Estimates from a network trained on simulations (not first-principles results):

compound	space group	method	result
Ba$_{8}$AuSb$_{5}$	#82	ML-hybrid DFT (HSE06)	electronic dielectric constant 9.8
CaSiO$_{3}$	#40	ML-DFT (r2SCAN)	electronic dielectric constant 2.69
BaAlSnCl	#156	ML-DFT (r2SCAN)	electronic dielectric constant 10.4
CsHoCoSe$_{3}$	#63	ML-r2SCAN+rVV10 and PBEsol+U	electronic dielectric constant 6.62
Ba$_{3}$Bi$_{3}$B$_{5}$S$_{14}$	#2	ML-DFT (r2SCAN)	ion-clamped dielectric constant (r²SCAN) 5.90
LaOSe	#64	ML-DFT (r2SCAN)	ion-clamped dielectric constant (r²SCAN) 6.57
CdThGe3O9	R-3	ML-DFT (r2SCAN)	ion-clamped dielectric constant (r²SCAN) 4.08
In$_{2}$Ga$_{3}$Pb$_{3}$F$_{17}$	#19	ML-hybrid DFT (HSE06)	electronic dielectric constant 2.85
CaScCuAtO6	P-1	ML-r2SCAN and HSE06	electronic dielectric constant 5.02
AgFe2S3	Cmce	ML-hybrid DFT (HSE06)	electronic dielectric constant 7.59
Zn2Fe3CrO8	C2/m	ML-r2SCAN+U and HSE06	electronic dielectric constant 4.66
KNaHSNO$_{3}$	#4	ML-DFT (r2SCAN)	electronic dielectric constant 2.26
LaHf2F11	Ibam	ML-DFT (r2SCAN)	electronic dielectric constant 2.27
Co2HfSnO6	Pba2	ML-hybrid DFT (HSE06)	electronic dielectric constant 4.24
AgAuSc$_{2}$O$_{4}$	#10	ML-DFT (r2SCAN)	ion-clamped dielectric constant (r²SCAN) 5.91
La$_{9}$Sc$_{7}$O$_{24}$	#2	ML-DFT (r2SCAN)	electronic dielectric constant 4.55
Sm$_{2}$MgTiO$_{6}$	#12	ML-r2SCAN+U and HSE06	electronic dielectric constant 4.32
AgPSe$_{3}$	#12	ML-hybrid DFT (HSE06)	electronic dielectric constant 7.80
Sr$_{2}$La$_{3}$InO$_{8}$	#1	ML-HSE06, on the structure from r2SCAN+U	electronic dielectric constant 3.81
CuZnF$_{4}$	#65	ML-DFT (r2SCAN)	ion-clamped dielectric constant (r²SCAN) 2.68
Gd11BiAl20O48	F222	ML-DFT (r2SCAN)	electronic dielectric constant 3.76
Sr$_{14}$Nb$_{6}$O$_{29}$	#8	ML-hybrid DFT (HSE06)	electronic dielectric constant 3.59
B$_{3}$NO$_{6}$	#1	ML-DFT (r2SCAN)	ion-clamped dielectric constant (r²SCAN) 2.48
SrPtF6	R-3m	ML-hybrid DFT (HSE06)	electronic dielectric constant 2.61